Estimates, from a fitted model

Columns: ML-estimated ionization potential [eV]; ML-estimated band gap [eV]; ML-estimated Debye temperature [kelvins]; ML-estimated formation enthalpy per atom [eV/at.]
As2BaBe2 = 3.82, 0.94, 348, -0.74
CsAg2Sb = 3.04, 1.00, 125, -0.26
ZrS1.82Se0.18 = 6.81, 1.56, 272, -1.74
BaCuSeBr = 5.04, 2.72, 199, -1.58
CH6NSiI3 = 5.75, 2.77, 158, -0.37
CrF10NaRb2Si = 6.72, 4.33, 327, -3.24
TeBr4 = 7.05, 2.41, 113, -0.39
CeMnSeAs = 4.74, 0.81, 234, -1.38
CH5N2SnCl3 = 6.83, 3.42, 200, -0.49
As3S = 5.59, 1.38, 206, -0.09
Eu0.92Dy0.08O0.96 = 2.70, 0.98, 339, -3.18
C2/m CoSeS3 = 5.62, 1.30, 305, -0.32
Yb0.02V3.98S7 = 6.22, 0.34, 386, -1.05
NdSc2Sb2BrO7 = 6.96, 3.07, 305, -2.76
NaBe0.5Mg0.5As = 3.60, 1.41, 334, -0.58
GeN4SiZn2 = 6.59, 3.81, 654, -0.72
As2S4.75Se0.25 = 6.19, 2.29, 195, -0.11
Zn0.5Sn1.5N2 = 5.16, 1.31, 405, -0.02
Hf0.92Pd0.08Se2 = 5.94, 0.98, 190, -1.39